Zn$_{11}$IrLa (C2/m) by ML-r²SCAN → plasma energy 4.19 eV
AgAuZn (Amm2) by ML-r²SCAN → plasma energy 7.78 eV
Pt$_3$Pr$_3$Sb$_4$ (I$\bar{4}$3d) by ML-r²SCAN → plasma energy 2.13 eV
ZnIr2Pt3 (P4mm) by ML-r²SCAN → plasma energy 5.57 eV
Ce$_6$Nb$_3$Si$_3$Pt$_8$Au$_3$ (I$\bar{4}$m2) by ML-r²SCAN → plasma energy 1.59 eV
AgMnY$_2$C (P4/mmm) by ML-r²SCAN → plasma energy 3.09 eV
Ta$_4$Si$_2$As$_3$P$_3$ (I4/mmm) by ML-r²SCAN → plasma energy 3.58 eV
Hf2CoPt5 (Pbam) by ML-r²SCAN → plasma energy 2.50 eV